Machine-learning estimates, not calculations

ML-r²SCAN+rVV10 run on P63/mmc Tm(10-11) on P6/mmm YCu5(10-10) finished: work of separation = 2.98 J/m²
ML-r²SCAN+rVV10 run on rhombohedral Ca2AsI(10-14)/orthorhombic tetraindium tritelluride (010) finished: work of separation = 0.36 J/m²